Surrogate-model predictions

Task: estimate the ML-r2SCAN+rVV10 result for a Fm-3m Au (111)/Fd-3m PrMg2 (111) junction.
Answer: work of separation 2.75 J/m²